Machine-learning estimates, not calculations

crystal, theory, work of interfacial separation [J/m^2]
tetragonal K2PtCl4(001) with a cubic KCl(100) overlayer, surrogate r²SCAN+rVV10, 0.21